formula; method; remark; hole Schottky barrier [eV]
RhGa/Si(001) interface; ML-r2SCAN with HSE06 band edges; this method failed a lab check; 0.48